Estimates from a network trained on simulations for real and hypothetical materials.

Crystal  Symmetry  Functional  Remark  Result
Rb3TlCe2Se6  C2/m  ML-r²SCAN+rVV10  -  B0 32 GPa
La3MgPt2AuIn2  Amm2  ML-DFT (r2SCAN)  -  ωp 3.2 eV
GeTe(11-20) [R3m] on top of SrBr2(100) [P4/n]  -  ML-r²SCAN+rVV10 with HSE06 band edges  -  ΔEv (GeTe relative to SrBr2) 2.8 eV
a-In2O3-SnO2-Ga2O3-ZnO (26.4 mol% SnO2, 12.4 mol% Ga2O3 and 8.3 mol% ZnO, balance In2O3)  -  ML-r²SCAN+rVV10  a learned potential made the glass  formation energy per atom (E_form) -1.8 eV/atom